These calculated values have been blurred a little, so none is exact

When In on Hf's site next to Y on Hf's site in monoclinic HfO2 in P21/c is calculated with approximate HSE06 (remark: the host may rearrange around In_Hf–Y_Hf(0)), the (0/2-) transition level above the valence band is 0.95 eV.